Machine-learning estimates, not calculations

When the complex formed by substitutional Mg on the Hf site and a Co interstitial (Mg(Hf)–Co(i)) in polar orthorhombic HfO2 [Pca21] is calculated with surrogate HSE06, the binding energy (positive if they attract) (Fermi level at the conduction band's bottom) is -0.17 eV.

We ran ML-predicted HSE06 on the complex formed by substitutional Si on the Ga site and a Mn interstitial (Si(Ga)–Mn(i)) in wurtzite GaN [P63mc] and found that its binding energy (positive if they attract) (between neutral defects) is 0.14 eV.

When the complex formed by a C-on-Si antisite and substitutional Sn on the C site (C(Si)–Sn(C)) in 4H-SiC is calculated with surrogate HSE06, the binding energy (positive if they attract) (Fermi level at mid-gap) is 1.87 eV.

When the complex formed by substitutional Ba on the Y site and substitutional Ge on the Y site (Ba(Y)–Ge(Y)) in cubic Y2O3 is calculated with ML-HSE06, the binding energy (positive if they attract) (Ba_Y(+1) + Ge_Y(+1) → Ba_Y–Ge_Y(+2)) is 0.81 eV.

We ran surrogate HSE06 on the complex formed by substitutional As on the Si site and a K interstitial (As(Si)–K(i)) in α-quartz SiO2 [P3221] and found that its binding energy (positive if they attract) (As_Si(+1) + K_i(+1) → As_Si–K_i(+2)) is -1.13 eV.

We ran ML-HSE06 on Fe on Zn's site next to Nb on Zn's site in wurtzite ZnO [P63mc] and found that its binding energy (positive if they attract) (Fe_Zn(0) + Nb_Zn(+1) → Fe_Zn–Nb_Zn(+1)) is 0.2 eV.

We ran ML-HSE06 on the complex formed by substitutional Fe on the Ti site and substitutional Zn on the Sr site (Fe(Ti)–Zn(Sr)) in tetragonal SrTiO3 and found that its binding energy (positive if they attract) (Fe_Ti(+1) + Zn_Sr(+1) + h⁺ → Fe_Ti–Zn_Sr(+3)) is 0.28 eV.

When Fe on La's site next to Ga on La's site in hexagonal La2O3 [P-3m1] is calculated with surrogate HSE06, the binding energy (positive if they attract) (Fe_La(-1) + Ga_La(-2) → Fe_La–Ga_La(-3)) is 0.18 eV.

We ran surrogate HSE06 on the complex formed by substitutional Mn on the Mo site and substitutional N on the S site (Mn(Mo)–N(S)) in molybdenite (MoS2) [P63/mmc] and found that its binding energy (positive if they attract) (Mn_Mo(+1) + N_S(-1) → Mn_Mo–N_S(0)) is 0.59 eV.

We ran ML-HSE06 on P on O's site next to Si on Zr's site in monoclinic ZrO2 [P21/c] and found that its binding energy (positive if they attract) (between neutral defects) is 1.66 eV.

When the complex formed by substitutional N on the O site and substitutional Te on the O site (N(O)–Te(O)) in bixbyite In2O3 is calculated with estimated HSE06, the binding energy (positive if they attract) (N_O(+3) + Te_O(+2) → N_O–Te_O(+5)) is -0.31 eV.

We ran surrogate HSE06 on the complex formed by substitutional P on the O site and substitutional Si on the Hf site (P(O)–Si(Hf)) in hafnium zirconium oxide HfZrO4 [Pc] (alloy with ordered site occupancy) and found that its binding energy (positive if they attract) (Fermi level at the conduction band's bottom) is 0.18 eV.

We ran surrogate HSE06 on interstitial H next to interstitial N in rutile TiO2 [P42/mnm] and found that its binding energy (positive if they attract) (Fermi level at the host's own trapped hole's level) is 0.12 eV.

We ran ML-predicted HSE06 on the complex formed by substitutional N on the Si site and a F interstitial (N(Si)–F(i)) in zinc-blende SiGe [F-43m] (alloy with ordered site occupancy) and found that its binding energy (positive if they attract) (N_Si(+1) + F_i(-1) → N_Si–F_i(0)) is 1 eV.

We ran surrogate HSE06 on the complex formed by substitutional Cd on the Ga site and substitutional Ti on the In site (Cd(Ga)–Ti(In)) in indium gallium zinc oxide InGaZnO4 [P2/m] (alloy with ordered site occupancy) and found that its binding energy (positive if they attract) (between neutral defects) is 2.81 eV.

We ran ML-estimated HSE06 on the complex formed by a Te substitutional and a Co interstitial (Te(Ge)–Co(i)) in diamond-cubic Ge and found that its binding energy (positive if they attract) (between neutral defects) is -0.12 eV.